Rough figures, taken from calculations and perturbed at random.

Note on a MoSSe/WSSe heterobilayer (remark: this method failed a lab check: barrier for holes): VBO (WSSe relative to MoSSe) with approximate r²SCAN+rVV10 with HSE06 band edges is 0.42 eV.
Using approximate r²SCAN+rVV10 with HSE06 band edges, we find that the VBO (BiBrTe relative to GaS) for a GaS/BiBrTe heterobilayer (remark: this method failed a lab check: barrier for holes) is about 0.9 eV.
The short answer is that the approximate r²SCAN+rVV10 with HSE06 band edges VBO (WSi2N4 relative to MgCl2) for a MgCl2/WSi2N4 heterobilayer (remark: this method failed a lab check: barrier for holes) is 3.9 eV.
Here the VBO (HfNBr relative to MoSe2) for MoSe2 on HfNBr (remark: this method failed a lab check: barrier for holes) is given by approximate r²SCAN+rVV10 with HSE06 band edges as -1.2 eV.
With the approximate r²SCAN+rVV10 with HSE06 band edges functional, the VBO (SnS2 relative to WSeS) for WSeS on SnS2 (remark: this method failed a lab check: barrier for holes) works out to -1.8 eV.
For Mo0.5W0.5S2 on HfSe2 (remark: this method failed a lab check: barrier for holes), the VBO (HfSe2 relative to Mo0.5W0.5S2) at the approximate r²SCAN+rVV10 with HSE06 band edges level of theory is about -0.33 eV.
The VBO (MoSe2 relative to WSeS) for WSeS on MoSe2 (remark: this method failed a lab check: barrier for holes), according to approximate r²SCAN+rVV10 with HSE06 band edges, is about 0.31 eV.
Approximate r²SCAN+rVV10 with HSE06 band edges | a MoxW1−xSe2 (x = 0.5)/CdI2 heterobilayer (remark: this method failed a lab check: barrier for holes) | VBO (CdI2 relative to Mo0.5W0.5Se2) | about -1.5 eV
Within the approximate r²SCAN+rVV10 with HSE06 band edges approximation, the VBO (MoSSe relative to PbFI) for a PbFI/MoSSe heterobilayer (remark: this method failed a lab check: barrier for holes) takes the value 1.19 eV.
This section concerns a MoSeTe/GaS heterobilayer (remark: this method failed a lab check: barrier for holes), whose VBO (GaS relative to MoSeTe) in approximate r²SCAN+rVV10 with HSE06 band edges is about -1.8 eV.
